compound & symmetry & system & method & remark & result \\
\hline
Ba6Au3Sn & P21/m & - & ML-r2SCAN & - & shear modulus 9.0 GPa \\
AuGaS2 & Cc & Au vacancy, Δμ at the growth limit of lowest defect ΔHf & ML-r2SCAN with HSE06 band edges & further charges may be stable & formation energy with Fermi level in mid gap -0.22 eV \\